ML-r2SCAN with hybrid band edges predicts that amorphous Ti0.6Al0.4O1.8 on top of GaN (remark: a learned potential made the glass; this method failed a lab check) has a conduction-edge offset (barrier for electrons) of 1.09 eV.
ML-r2SCAN with hybrid band edges predicts that amorphous Zr0.7Ta0.3O2.15 on top of GaN (remark: a learned potential made the glass; this method failed a lab check) has a conduction-edge offset (barrier for electrons) of 1.31 eV.
ML-r2SCAN with hybrid band edges predicts that amorphous Si0.7Sc0.3Te1.59N0.18 on top of GaN (remark: a learned potential made the glass; this method failed a lab check) has a conduction-edge offset (barrier for electrons) of 1.18 eV.
ML-r2SCAN with hybrid band edges predicts that amorphous Hf0.9Sc0.1O1.95 on top of GaP (remark: a learned potential made the glass; this method failed a lab check) has a conduction-edge offset (barrier for electrons) of 1.52 eV.